Q: What does ML-r2SCAN give for AgIn₅Se₈ (space group P4̄2m) (remark: without LO-TO splitting)?
A: The top zone-centre optical mode is 229 1/cm.